Estimated by a model fitted to DFT

We ran ML-estimated HSE06 on an interstitial Cu atom next to I at the N position in GaN (gallium(III) nitride) (remark: shallow levels aren't counted) and found that its E(1+/3+) - E_VBM is 2.08 eV.